Estimates from a network trained on simulations (not simulated directly).

ML-r²SCAN+U gives Ba2FeCrO4 [#10] a saturation magnetization of 0.004 T.
ML-r2SCAN predicts that Ti4Cr5Zn [#123] has a saturation magnetization of 0.429 T.